Output of a DFT surrogate for known or invented materials

[ML-r²SCAN+rVV10] rhombohedral GeSb2Te4(0001)/trigonal BaMg2Bi2(0001): interface dipole potential = 0.20 eV
[ML-r²SCAN+rVV10] tetragonal NdOBr(001)/cubic BP(110): interface dipole potential = -0.03 eV
[ML-r²SCAN+rVV10] 3C-Ag(111)/cubic CsF(100): interface dipole potential = 1.47 eV
[ML-r²SCAN+rVV10] P63/mmc Mg(0001) on F-43m AlAs(110), fit 2: interface dipole potential = -0.70 eV
[ML-r²SCAN+rVV10] zircon-type ZrSiO4(110)/monoclinic Li3TaO4(001): interface dipole potential = 0.97 eV
[ML-r²SCAN+rVV10] cubic LaCd(100)/zinc-blende BN(110): interface dipole potential = -1.80 eV
[ML-r²SCAN+rVV10] F-43m ZnSe(100) on P-42m AgIn5Se8(001): interface dipole potential = 0.90 eV
[ML-r²SCAN+rVV10] tetragonal AlInAs2(100) [zincblende (110)]/tetragonal NbO2(100): interface dipole potential = 0.88 eV